Estimates, from a fitted model

# ML-estimated resistivity ρ [μΩ·cm]; ML-estimated heat conductivity [W/(cm K)]; ML-estimated volume per atom [Å³ per atom]; ML-estimated characteristic Debye temperature [K]; ML-estimated point of fusion [kelvin]
praseodymium nitride (PrN2) is 123 0.089 13.85 397 1753
Ca-Ga-Bi compound Ca5Ga4Bi5 is 112 0.0183 28.3 188 1083
Cr0.89Fe1.11As is 273 0.0351 13.02 357 1350
zirconium germanide (ZrGe) (P6_3/mmc, #194) is 67 0.181 18.67 415 2231
niobium aluminum nickel carbide (Nb3Al2NiC) is 81 0.098 14.06 485 1977
titanium rhodium sulfide (Ti4Rh2S) is 216 0.0415 15.07 352 1807